# Approximate values from a learned model for possibly hypothetical materials (not first-principles results)

We ran ML-r2SCAN+rVV10 on Im-3m Mo(100) on I-42d CuAlSe2(101), fit 2 (remark: this method failed a lab check) and found that its W_sep is 2.29 J/m². When NaCl-type NaH (100) deposited on tetragonal CoSn₂ (101), coincidence cell 3 is calculated with ML-r2SCAN+rVV10 (remark: this method failed a lab check), the W_sep is 0.51 J/m². When L12 HfIr₃ (100) deposited on hexagonal MoS₂ (0001) is calculated with ML-r2SCAN+rVV10 (remark: this method failed a lab check), the W_sep is 1.96 J/m². We ran ML-r2SCAN+rVV10 on P63/mmc Mg(0001) on Fm-3m Cu(100), fit 2 (remark: this method failed a lab check) and found that its W_sep is 2.36 J/m².